A fitted model's guesses.

Q: What does ML-r²SCAN+rVV10 give for Pm-3m SrMnO3(100) on Fm-3m CaF2(110)?
A: The interface dipole is 1.60 eV.